Neural-network predictions (not calculations)

[ML-DFT-r2SCAN] CoRh₄Pd₂ (R3̄m): elastic constant (C12) = 154 GPa
[ML-r2SCAN + SOC] RbVF₆ (P1̄): valence spin splitting = 0.00 meV